Machine-learning estimates, not calculations

formula  functional  remark  interfacial work of separation [J m⁻²]
Pm-3m Sr3BiN(100) on Ibam Ba2ZnBi2(010)  estimated r2SCAN+rVV10  -  0.81
orthorhombic RbO (011) with a zinc-blende AgI (110) overlayer  estimated r2SCAN+rVV10  -  0.32
Pnma Ca2Sn(100) on R-3c ScBO3(10-11)  estimated r2SCAN+rVV10  -  1.07
I41md NbAs(103) on Fm-3m Ag(100)  estimated r2SCAN+rVV10  -  1.74
CrVO4-type InVO4 (010) with an orthorhombic Y3Ge5 (010) overlayer  estimated r2SCAN+rVV10  this method failed a lab check: work of separation  2.29
trigonal PtS2 (0001) with a cubic VH2 (111) overlayer  estimated r2SCAN+rVV10  this method failed a lab check: work of separation  1.04
orthorhombic Sr3GeO (100) with a cubic LaMg (110) overlayer  estimated r2SCAN+rVV10  this method failed a lab check: work of separation  0.7
V (110)/tungsten carbide-type MoC (10−11) interface  estimated r2SCAN+rVV10  this method has passed no lab check, and failed one on pairs that react  5.15
Pnnm CrB4(100) on Fm-3m InTe(110)  estimated r2SCAN+rVV10  -  2.31
orthorhombic Hf3AlN (021) with a rhombohedral LiPb (11-20) overlayer  estimated r2SCAN+rVV10  -  1.87
double perovskite Ca3WO6 (010) with a cubic SrPd2 (110) overlayer  estimated r2SCAN+rVV10  this method failed a lab check: work of separation  1.91
α-CaF2 (111) with a hexagonal YB2 (10-11) overlayer  estimated r2SCAN+rVV10  this method failed a lab check: work of separation  0.84
P6/mmm SrPd5(0001) on P42/mnm TaO2(110)  estimated r2SCAN+rVV10  -  1.92
Ir (111)/rock salt-type ZrN (001) interface  estimated r2SCAN+rVV10  this method has passed no lab check, and failed one on pairs that react  3.76
P63/mmc La(0001) on I4/mmm Na3PaF8(110)  estimated r2SCAN+rVV10  this method failed a lab check: work of separation  1.01
tetragonal ThOS (001) with a trigonal NiTe2 (0001) overlayer  estimated r2SCAN+rVV10  this method failed a lab check: work of separation  0.35
tetragonal CuInSe2 (110) with an orthorhombic RuGa2 (010) overlayer  estimated r2SCAN+rVV10  -  1.32
tetragonal Ba2CaWO6 (112) with a tetragonal InGaAs2 (100) [zincblende (110)] overlayer  estimated r2SCAN+rVV10  -  0.93
cubic LaTe (100) with an inverse perovskite Ti3InN (110) overlayer  estimated r2SCAN+rVV10  -  1.75
pyrochlore Lu2Sn2O7 (110) with a rhombohedral Sb2Te3 (0001) overlayer  estimated r2SCAN+rVV10  -  0.36
hexagonal VB2 (10-12) with a cubic YbHg (100) overlayer  estimated r2SCAN+rVV10  -  2.68
orthorhombic LaRhO3 (110) with a cubic LaPt2 (111) overlayer  estimated r2SCAN+rVV10  this method failed a lab check: work of separation  3.94
Fd-3m LaNi2(111) on Pm-3m YZn(100)  estimated r2SCAN+rVV10  -  2.55
cubic NaBr (100) with a cubic ScAl3 (110) overlayer  estimated r2SCAN+rVV10  this method failed a lab check: work of separation  0.4